strontium fluoride (110) on top of Ni3Sn4(001), coincidence cell 2 | ML-r2SCAN+rVV10 (remark: this method failed a lab check) | work per unit area to separate the interface into two free surfaces: 0.57 J m-2
Co2FeSi(100) on top of magnesium bismuthate (110) | ML-r2SCAN+rVV10 (remark: this method failed a lab check) | work per unit area to separate the interface into two free surfaces: 4.72 J m-2
lanthanum dihydride (111) on top of cobalt disilicide (111), coincidence cell 2 | ML-r2SCAN+rVV10 (remark: this method failed a lab check) | work per unit area to separate the interface into two free surfaces: 2.49 J m-2
HoHg(111) on top of calcium metaantimonate (11-20) | ML-r2SCAN+rVV10 (remark: this method failed a lab check) | work per unit area to separate the interface into two free surfaces: 4.56 J m-2